Machine-learning estimates, not calculations

{"compound": "Ag (001) on a VSi-terminated V₃Si (001) substrate", "method": "ML-predicted r2SCAN+rVV10", "remark": "this method has passed no lab check, and failed one on pairs that react", "interfacial cleavage energy [J m-2]": 2.6}
{"compound": "cubic Ar (110) on top of rhombohedral LaAlO₃ (0001)", "method": "ML-predicted r2SCAN+rVV10", "work of separation (WoS) [J m-2]": 0.2}